Learned estimates of DFT results for known or invented materials (not first-principles results)

HoSeBr in Pmmn, interstitial H; an ML model of the study of a defect (r2SCAN+rVV10, against HSE06's band edges) (remark: further charges may be stable); ΔE<sub>f</sub> of the defect at midgap under optimal growth conditions for its formation 1.84 eV